Estimated by a model fitted to DFT

1. P4mm BaTiO3(210) on P-43n Ag3PO4(100): estimated r2SCAN+rVV10 work of separation 1.38 J/m²
2. monoclinic HfO₂(11-1) with a monazite NdPO₄(001) overlayer: estimated r2SCAN+rVV10 work of separation 1.55 J/m²
3. P21/m MoTe2(001) on Fd-3m LuRh2(100): estimated r2SCAN+rVV10 work of separation 1.56 J/m²
4. orthorhombic MoP₂(010) with a monoclinic Ir₄Si₅(001) overlayer: estimated r2SCAN+rVV10 work of separation 2.3 J/m²
5. R-3m Ti8C5(0001) on P63/mmc Tm(0001): estimated r2SCAN+rVV10 work of separation 3.69 J/m²
6. P63/mmc Re(0001) on R-3m Bi4Se3(0001): estimated r2SCAN+rVV10 work of separation 2.13 J/m²
7. X₁-La₂SiO₅(100) with a WC-type ZrTe(10-11) overlayer: estimated r2SCAN+rVV10 (remark: this method failed a lab check: work of separation) work of separation 1.23 J/m²
8. trigonal InSiTe₃(0001) with a fcc Ac(111) overlayer: estimated r2SCAN+rVV10 (remark: this method failed a lab check: work of separation) work of separation 1.6 J/m²
9. cubic ScPt₃(111) with a tetragonal Nb₃Si₂(100) overlayer: estimated r2SCAN+rVV10 work of separation 4.02 J/m²
10. cubic CaO(100) with an orthorhombic Mo₂C(010) overlayer: estimated r2SCAN+rVV10 (remark: this method failed a lab check: work of separation) work of separation 1.26 J/m²
11. NaCl-type LiH(100) with a fcc Cu(110) overlayer: estimated r2SCAN+rVV10 (remark: this method failed a lab check: work of separation) work of separation 1.26 J/m²
12. tetragonal RbAgO(101) with an orthorhombic ScGe(001) overlayer: estimated r2SCAN+rVV10 (remark: this method failed a lab check: work of separation) work of separation 1.38 J/m²
13. Ibam Ti6Ge5(011) on P63/mmc Zn(10-10): estimated r2SCAN+rVV10 work of separation 2.57 J/m²
14. Na(110) on top of YTaO₄(−111) (M′-fergusonite structure): estimated r2SCAN+rVV10 (remark: this method failed a lab check: a work of adhesion's change between two substrates) work of separation 0.57 J/m²
15. rhombohedral CuInO₂(01-12) with a tetragonal ScVO₄(110) overlayer: estimated r2SCAN+rVV10 work of separation 0.86 J/m²
16. hcp Os(0001) with a pyrochlore Bi₂Ir₂O₇(111) overlayer: estimated r2SCAN+rVV10 work of separation 3.21 J/m²
17. Pm-3m LaMg(100) on P4mm BaTiO3(110): estimated r2SCAN+rVV10 (remark: this method failed a lab check: work of separation) work of separation 1.82 J/m²
18. palmierite-type Sr₃V₂O₈(01-12) with a rhombohedral LaCuO₃(11-20) overlayer: estimated r2SCAN+rVV10 (remark: this method failed a lab check: work of separation) work of separation 1.32 J/m²
19. Pm-3n Cr3Si(110) on Fd-3m SrPd2(110): estimated r2SCAN+rVV10 work of separation 3.38 J/m²
20. Cmcm FeAl6(001) on Fm-3m Pd(100): estimated r2SCAN+rVV10 work of separation 5.01 J/m²
21. InSe(0001) [P-6m2] with a cubic SrTl(110) overlayer: estimated r2SCAN+rVV10 (remark: this method failed a lab check: work of separation) work of separation 0.66 J/m²
22. Co(0001) on top of Ru-terminated RuSi(111) (caesium chloride structure): estimated r2SCAN+rVV10 (remark: this method has passed no lab check, and failed one on pairs that react) work of separation 3.61 J/m²
23. antiperovskite Ti₃InN(100) with a hexagonal Tb(10-10) overlayer: estimated r2SCAN+rVV10 work of separation 2.62 J/m²
24. cubic RbCl(100) with a delafossite PtCoO₂(0001) overlayer: estimated r2SCAN+rVV10 (remark: this method failed a lab check: work of separation) work of separation 0.86 J/m²
25. hexagonal MgB₂(10-11) with a cubic Sc₃InN(110) overlayer: estimated r2SCAN+rVV10 work of separation 2.02 J/m²
26. P-6m2 LiPd(10-10) on P-3m1 NiTe2(0001): estimated r2SCAN+rVV10 work of separation 1.84 J/m²
27. tetragonal LaCuOS(101) with a hexagonal AlN(10-10) overlayer: estimated r2SCAN+rVV10 work of separation 1.34 J/m²
28. α-BaCu₂S₂(100) with a tetragonal CuAu(001) overlayer: estimated r2SCAN+rVV10 (remark: this method failed a lab check: work of separation) work of separation 2.41 J/m²
29. tetragonal Ba₃SiO₅(110) with a hexagonal V₂AlC(0001) overlayer: estimated r2SCAN+rVV10 (remark: this method failed a lab check: work of separation) work of separation 1.92 J/m²
30. orthorhombic BaCO₃(101) with a D022 NbGa₃(001) overlayer: estimated r2SCAN+rVV10 (remark: this method failed a lab check: work of separation) work of separation 0.6 J/m²
31. orthorhombic AuSn₄(010) with a tetragonal NbAs(101) overlayer: estimated r2SCAN+rVV10 work of separation 1.72 J/m²
32. AgMg(110) on TaSi2(10−11) (C40 structure): estimated r2SCAN+rVV10 (remark: this method has passed no lab check, and failed one on pairs that react) work of separation 2.21 J/m²